A fitted model's guesses.

monoclinic Bi2Cu2YTe4O15 (Pc) was studied in ML-r²SCAN, where its mh equals 11.2 m0. monoclinic Ti4GeV2O15 (C2/c) was studied in ML-r2SCAN+U, where its mh equals 2.95 m0. C9H16LaLiO9 (P-1) was studied in ML-r2SCAN+rVV10, where its mh equals 9.8 m0. Within ML-r²SCAN, monoclinic HgK2PH (P21/m) is found to have a mh of 1.11 m0. Within ML-r2SCAN+rVV10, K2Rb3Te3AuCl18 (P-3) is found to have a mh of 4.6 m0. Within ML-r2SCAN+rVV10, rhombohedral LaTl2CsCl6 (R3) is found to have a mh of 3.8 m0. monoclinic GaKBa2S4 (P21/c) was studied in ML-r2SCAN+rVV10, where its mh equals 1.78 m0. K2RuF6 (C2/m) was studied in ML-r²SCAN, where its mh equals 23.3 m0. monoclinic Np2OCl8 (Pm) was studied in ML-r2SCAN+rVV10, where its mh equals 14.2 m0. monoclinic Ta2Ca4O9 (P21/c) was studied in ML-r²SCAN, where its mh equals 9.6 m0. triclinic CoLi2Rb2O4 (P-1) was studied in ML-r2SCAN+U, where its mh equals 13.3 m0. Within ML-r2SCAN+rVV10, tetragonal Ba4Sb3P3SN12 (I-42d) is found to have a mh of 2.24 m0. tetragonal Dy2O3 (I4) was studied in ML-r²SCAN, where its mh equals 3.8 m0. Within ML-r2SCAN+rVV10, Tl3OAt (P63/mmc) is found to have a mh of 0.42 m0. Within ML-r2SCAN+rVV10, triclinic ZrCu3F7 (P1) is found to have a mh of 16.6 m0. Within ML-r²SCAN, tetragonal ordered Rb0.6Li0.4F (I4/mmm) is found to have a mh of 5.3 m0.